## Bi/AlN(10-10)
ML-DFT-r2SCAN results
interfacial energy: 2.16 J/m^2

## Pt$_{5}$Ga$_{3}$/SiGe(001)
ML-DFT-r2SCAN results
interfacial energy: -0.07 J/m^2

## V$_{3}$Sb/InP(001)
ML-DFT-r2SCAN results
interfacial energy: 0.28 J/m^2

## RhGa/CdSe(0001)
ML-DFT-r2SCAN results
interfacial energy: 0.94 J/m^2

## ErSb on Ga2AsSb(110)
ML-DFT-r2SCAN results
interfacial energy: 0.51 J/m^2

## RhO$_{2}$/InGaP$_{2}$(001)
ML-DFT-r2SCAN results
interfacial energy: -3.17 J/m^2

## VP4 on diamond(111)
ML-DFT-r2SCAN results
interfacial energy: 3.20 J/m^2

## TaRh$_{3}$/AlSb(001)
ML-DFT-r2SCAN results
interfacial energy: 0.24 J/m^2

## Pt7Cu on ZnO(0001)
ML-DFT-r2SCAN results
interfacial energy: 1.39 J/m^2

## MoB on AlSb(110)
ML-DFT-r2SCAN results
interfacial energy: 1.49 J/m^2

## ScAu/GaSb(001)
ML-DFT-r2SCAN results
interfacial energy: 0.24 J/m^2

## Y2Au on InGaAs2(001)
ML-DFT-r2SCAN results
interfacial energy: -1.66 J/m^2

## ScPd$_{3}$/AlN(10-10)
ML-DFT-r2SCAN results
interfacial energy: 1.69 J/m^2

## RhSn$_{2}$/Si(111)
ML-DFT-r2SCAN results
interfacial energy: 0.47 J/m^2

## TaSi$_{2}$/AlGaSb$_{2}$(110)
ML-DFT-r2SCAN results
interfacial energy: 1.54 J/m^2

## TiPdGe/Si(001), with Be segregation
ML-DFT-r2SCAN results
interfacial energy: 0.71 J/m^2